Surrogate-model predictions

{"formula": "MnAl(201) on cubic ZnS(110)", "xc": "ML-r2SCAN+rVV10", "remark": "this method failed a lab check: work of separation", "work of separation [J/m²]": 1.22}
{"formula": "HfSi(001) on DyH2(110)", "xc": "ML-r2SCAN+rVV10", "work of separation [J/m²]": 1.77}
{"formula": "Fm-3m Al(100) on P63/mmc ScTe(10-11)", "xc": "ML-r2SCAN+rVV10", "work of separation [J/m²]": 1.76}
{"formula": "CuAl2(101) on fcc Co(100)", "xc": "ML-r2SCAN+rVV10", "work of separation [J/m²]": 3.66}
{"formula": "CoB(001) on YRh2(110)", "xc": "ML-r2SCAN+rVV10", "work of separation [J/m²]": 4.01}
{"formula": "Zr(10-11) on tetragonal YSi2(103)", "xc": "ML-r2SCAN+rVV10", "work of separation [J/m²]": 3.14}
{"formula": "PrBr3(11-20) on BaHBr(001)", "xc": "ML-r2SCAN+rVV10", "work of separation [J/m²]": 0.26}
{"formula": "TiW(111) [bcc (111)] on PtTe2(0001)", "xc": "ML-r2SCAN+rVV10", "work of separation [J/m²]": 2.77}
{"formula": "P6322 Ni3N(0001) on Cmc21 Rb2Se3(110)", "xc": "ML-r2SCAN+rVV10", "remark": "this method failed a lab check: work of separation", "work of separation [J/m²]": 1.19}
{"formula": "Pnma Pt2Ge3(100) on Pnma Ca2Si(100)", "xc": "ML-r2SCAN+rVV10", "remark": "this method failed a lab check: work of separation", "work of separation [J/m²]": 2.28}
{"formula": "tetragonal MoO2(100) on CdAs2O6(10-11)", "xc": "ML-r2SCAN+rVV10", "remark": "this method failed a lab check: work of separation", "work of separation [J/m²]": 0.26}
{"formula": "Na(110) in contact with Ta2C(0001) (anti-CdI2 structure)", "xc": "ML-r2SCAN+rVV10", "remark": "this method has passed no lab check, and failed one on pairs that react", "work of separation [J/m²]": 1.43}